Surrogate-model predictions for materials that may not exist (not calculations):

ML-HSE06 with spin–orbit coupling gives the interface of In0.375Al0.625As0.6875Sb0.3125 with GaAs on a (001) In0.375Al0.625As substrate (remark: this method failed a lab check) a conduction band offset (second layer relative to the first layer) of -0.5 eV.
ML-r²SCAN+rVV10 gives B13 H18 O6 (I-4) a heat of formation of -0.6 eV per atom.